Provenance: each value below was estimated by a machine-learned model emulating the named method, and none was calculated or measured. Some random noise has been added.

For reference, the surrogate r2SCAN dopant segregation energy (positive if the dopant prefers the semiconductor interior to every interface site) for Au at an interstitial site sitting between the Lu5Si3 (relaxed from COD 7222809) film and the Si(001) surface (remark: an idealized interface) is -2.7 eV.
Here the pair binding strength (energy by which the neutral pair lies below its separate neutral constituents) for the Li_Ga substitutional defect and Al at a site normally held by Ga on neighbouring sites in Ga2O3 is given by surrogate HSE06 as about 0.69 eV.
For reference, the surrogate r2SCAN+rVV10 work of separation (relaxed, with the impurity staying on whichever surface gives the lower energy) for Cd(0001) in contact with B-ended AlB2(0001) (aluminium diboride structure) across an interface containing C at a coverage of 1/4 ML (remark: this method has passed no lab check, and failed one on pairs that react) is about 0.88 J/m².
Density functional theory with surrogate HSE06 puts the neutral binding energy (referenced to the two isolated neutral defects, positive if pairing is favoured) for a single Co interstitial and Sb substituting for Se on neighbouring sites in zinc-blende ZnSe at about 2.54 eV.
For interstitial C at the Zr3Si2 (U3Si2 type)/Ge(111) interface (remark: an idealized interface), surrogate r2SCAN gives the segregation energy per dopant atom as about -3.1 eV.
The table lists the surrogate HSE06 neutral binding energy (referenced to the two isolated neutral defects, positive if pairing is favoured) for Sn occupying one Ce site adjacent to an extra Ti atom between lattice sites in CeO2 (Fm-3m) as about 1.8 eV.
With the surrogate r2SCAN functional, the bulk-to-interface segregation energy for one Al atom in an interstitial position at the interface of Ge(110) with an overlayer of YIn (remark: an idealized interface) works out to about -2.8 eV.
